Surrogate-model predictions

ZrAl3 (001) [I4/mmm] deposited on IrAs3 (100) [Im-3]; ML-predicted r2SCAN+rVV10 (remark: this method failed a lab check: work of separation); ideal work of separation (W_sep) 2.15 J m⁻²